glassy Ge$_{32}$S$_{19}$Se$_{41}$Si$_{8}$ | an ML model of a learned potential | density: 3.80 g/cm³
amorphous Si61Y29Al10 oxide | an ML model of a learned potential | density: 3.15 g/cm³
amorphous Sb23As22Se55 | an ML model of a learned potential | density: 4.79 g/cm³
glassy As$_{22}$Ge$_{26}$Se$_{31}$Te$_{21}$ | an ML model of a learned potential | density: 4.65 g/cm³
glassy Ge$_{33}$Se$_{62}$Si$_{5}$ | an ML model of a learned potential | density: 4.13 g/cm³
glassy Ge$_{21}$Sb$_{17}$Se$_{62}$ | an ML model of a learned potential | density: 4.55 g/cm³
glassy Al$_{0.78}$Sr$_{0.16}$Si$_{0.06}$O$_{1.45}$ | an ML model of a learned potential | density: 3.15 g/cm³
glassy Ge$_{14}$Se$_{86}$ | an ML model of a learned potential | density: 4.00 g/cm³
glassy Al$_{0.6}$Sc$_{0.4}$O$_{1.5}$ | an ML model of a learned potential | density: 3.34 g/cm³
amorphous Te14Si21Ge65 | an ML model of a learned potential | density: 4.67 g/cm³
glassy Ga$_{11}$Ge$_{8}$Se$_{32}$Te$_{49}$ | an ML model of a learned potential | density: 5.07 g/cm³
glassy La$_{0.54}$Si$_{0.36}$Ti$_{0.1}$O$_{1.73}$ | an ML model of a learned potential | density: 4.86 g/cm³
amorphous Al48Ga42Mg10 oxide | an ML model of a learned potential | density: 3.52 g/cm³
glassy Si$_{0.54}$Sc$_{0.46}$O$_{x}$N$_{y}$ (N/(N+O) = 0.11) | an ML model of a learned potential | density: 3.00 g/cm³
amorphous Si52Ti33Al15 oxide | an ML model of a learned potential | density: 2.70 g/cm³
amorphous As59Sc31Ti10 oxynitride with 6% N | an ML model of a learned potential | density: 3.84 g/cm³